Machine-learning estimates, not calculations

With estimated r2SCAN+rVV10, we obtain for sodium phosphide (10-10) [P63/mmc] grown on ceria(111) [Fm-3m] a work of interfacial separation of 0.62 J/m2.
Calculations on ScPd3(111) [Pm-3m] grown on NdGa2(0001) [P6/mmm] with estimated r2SCAN+rVV10 yield a work of interfacial separation of 3.01 J/m2.
Calculations on chromium triiodide (0001) [R-3] grown on strontium yttrium oxide (100) [Pnma] with estimated r2SCAN+rVV10 yield a work of interfacial separation of 0.35 J/m2.
With estimated r2SCAN+rVV10, we obtain for Pnma PdGe(111) on P-3m1 ZrS2(0001) (remark: this method failed a lab check: work of separation) a work of interfacial separation of 0.89 J/m2.
Calculations on tantalum diarsenide (10-1) [C2/m] grown on titanium monoboride (210) [Pnma] with estimated r2SCAN+rVV10 yield a work of interfacial separation of 2.33 J/m2.
With estimated r2SCAN+rVV10, we obtain for platinum ditelluride (0001) [P-3m1] grown on hafnium oxide (101) [P42/nmc] (remark: this method failed a lab check: work of separation) a work of interfacial separation of 0.41 J/m2.
With estimated r2SCAN+rVV10, we obtain for R-3m Bi2GeTe4(0001) on Fm-3m GeTe(111) a work of interfacial separation of 0.45 J/m2.
With estimated r2SCAN+rVV10, we obtain for YGe3(001) [Cmcm] grown on tungsten ditelluride (001) [Pmn21] a work of interfacial separation of 0.49 J/m2.